# Predictions of a model fitted to DFT for known or invented materials

Task: estimate the ML-r²SCAN result for Ga5Mn4Ru (P4/m, no. 83).
Answer: unscreened plasma frequency 3.18 eV

Task: estimate the ML-r²SCAN result for Au15Ca3Sr12Zn5 (P4/mmm, no. 123).
Answer: unscreened plasma frequency 4.12 eV